Machine-learning estimates, not calculations

With ML-estimated r²SCAN+rVV10, we obtain for an YbHg (110)/yttrium chromite (110) stack (remark: this method failed a lab check: work of separation) an interface separation energy of 1.96 J m⁻². Calculations on a FeCo (110)/BaPd (010) stack with ML-estimated r²SCAN+rVV10 yield an interface separation energy of 1.53 J m⁻². Calculations on an Y2BiO2 (103)/ditantalum silicide (101) stack with ML-estimated r²SCAN+rVV10 yield an interface separation energy of 1.95 J m⁻². With ML-estimated r²SCAN+rVV10, we obtain for a diyttrium carbide (0001)/Ti5Al2C3 (0001) stack an interface separation energy of 2.81 J m⁻².